Rough figures, taken from calculations and perturbed at random.

Approximate DFT-r2SCAN predicts the E(d = 4.6 Å) − E(nearest pair) for q = -3 (lowest found) for Mg on Hf's site next to N on O's site in monoclinic HfO2 (P21/c) to be about -0.21 eV.
The entry for Li on Zn's site next to Mg on Zn's site in InGaZnO4 (P2/m, an ordered alloy) records the approximate DFT-r2SCAN E(d = 4.61 Å) − E(nearest pair) for q = -1 (lowest found) as about 0.2 eV.
If approximate DFT-r2SCAN is used for the copper–silicon complex (Cu_Ga–Si_As) in GaAs (remark: Cu_Ga–Si_As can rearrange into a lower defect), the resulting E(d = 4.7 Å) − E(nearest pair) for q = -3 (lowest found) is -0.40 eV.
In the case of Ge on Zr's site next to Nb on Zr's site in monoclinic ZrO2 (P21/c), the E(d = 4.56 Å) − E(nearest pair) for q = +1 (lowest found) from approximate DFT-r2SCAN is 0.4 eV.
The entry for F on O's site next to Y on Ti's site in anatase TiO2 (I41/amd) records the approximate DFT-r2SCAN E(d = 3.87 Å) − E(nearest pair) for q = 0 (lowest found) as 0.50 eV.
The E(d = 3.35 Å) − E(nearest pair) for q = +2 (lowest found) for the fluorine–antimony complex (F_O–Sb_Ge) in rutile GeO2 (P4_2/mnm), according to approximate DFT-r2SCAN, is about -0.4 eV.
Approximate DFT-r2SCAN puts the E(d = 4.45 Å) − E(nearest pair) for q = +3 (lowest found) for F on O's site next to W on Hf's site in HfZrO4 (Pc, an ordered alloy) at about -0.05 eV.
The entry for the arsenic–boron complex (As_Si–B_Si) in zinc-blende Si0.5Ge0.5 (compositionally ordered alloy) (remark: As_Si–B_Si(0) can rearrange into a lower defect) records the approximate DFT-r2SCAN E(d = 5.55 Å) − E(nearest pair) for q = 0 (lowest found) as about 0.10 eV.
With exchange and correlation described by approximate DFT-r2SCAN, the E(d = 4.78 Å) − E(nearest pair) for q = 0 (lowest found) for N on O's site next to Ti on In's site in bixbyite In2O3 (Ia-3) is 0.2 eV.
Entry for the nitrogen–zirconium complex (N_O–Zr_In) in c-In2O3: approximate DFT-r2SCAN E(d = 4.3 Å) − E(nearest pair) for q = 0 (lowest found) = 0.21 eV.
